Estimates, from a fitted model

LaMo2 datasheet
ML-estimated isotropic shear modulus (typ.): 31 gigapascals